Calculated results with some random noise added

* 4H-SiC, S dopant on a C site next to a Mg dopant on a Si site (SC–MgSi): approximate HSE06 pair binding energy (positive if bound) for (Mg_Si-S_C)⁺ formed from Mg_Si⁻ + S_C²⁺ 1.76 eV
* HfO2 in Pca21, Zr on Hf's site next to a vacancy of O: approximate HSE06 Ec − ε(0/-) 0.73 eV
* HfZrO4 in No. 7, Ti dopant on a Hf site next to an Al dopant on a Zr site (TiHf–AlZr), an ordered alloy: approximate HSE06 Ec − ε(-/2-) 1.59 eV
* alpha-Al2O3 in No. 167, Mg dopant on an Al site next to a Ga dopant on an Al site (MgAl–GaAl): approximate HSE06 ε(0/-) − Ev 0.94 eV
* GaN, Ti interstitial migration, q=+2, unpaired electrons: 2: approximate r2SCAN (remark: If the spin changes on the way, to 0 unpaired electrons, the barrier in r2SCAN could be as low as 1.26 eV; If the spin changes on the way, to 0 unpaired electrons, the barrier in HSE06 could be as low as 1.52 eV) ΔEm for migration in the (0 0 1) plane 1.96 eV